# Predictions of a model fitted to DFT for materials that may not exist (not first-principles results)

With ML-r2SCAN+rVV10, we obtain for the (100) surface plane of cubic LaSb (space group #225) a surface energy of 0.7 J/m². With ML-r2SCAN meta-GGA, we obtain for the (21-31) surface plane of rhombohedral Au2C2Ta3 (space group #166) a surface energy of 1.8 J/m². Calculations on the (11-21) surface plane of hexagonal CrNi6Ti (space group #187) with ML-r2SCAN meta-GGA yield a surface energy of 2.4 J/m². Calculations on the (130) surface of Nb3Si4 (space group Cmcm) with ML-r2SCAN meta-GGA yield a surface energy of 1.9 J/m². With ML-r2SCAN meta-GGA, we obtain for the (11-20) surface of KAu31S16 (space group R-3m) a surface energy of 0.4 J/m². Calculations on the (110) surface plane of tetragonal Pd3Pt5Sr3V18 (space group #127) with ML-r2SCAN meta-GGA yield a surface energy of 1.6 J/m². Calculations on the (010) surface plane of monoclinic AcAu8In7O16 (space group #12) with ML-r2SCAN meta-GGA yield a surface energy of 0.9 J/m². Calculations on the (101) surface of Be3PtTe4 (space group P42/mmc) with ML-r2SCAN+rVV10 yield a surface energy of 0.6 J/m². Calculations on the (10-11) surface plane of rhombohedral Ba3KS6U (space group #167) with ML-r2SCAN+rVV10 yield a surface energy of 0.7 J/m². Calculations on the (10-1) surface of Tb3AuNi (space group C2/m) with ML-r2SCAN meta-GGA yield a surface energy of 1.0 J/m². Calculations on the (11-20) surface plane of hexagonal AlAs2GaSi2 (space group #186) with ML-r2SCAN+rVV10 yield a surface energy of 1.1 J/m². Calculations on the (110) surface plane of cubic In2RuSe (space group #225) with ML-r2SCAN+rVV10 yield a surface energy of 0.7 J/m².